Estimates from a network trained on simulations for real and hypothetical materials:

Compound & Symmetry & System & Theory & Formation energy E_f [eV] \\
\hline
Ni₇RhGa₈ & No. 2 & neutral rhodium monovacancy (VRh), Rh-rich chemical potentials & ML-r²SCAN & 1.67 \\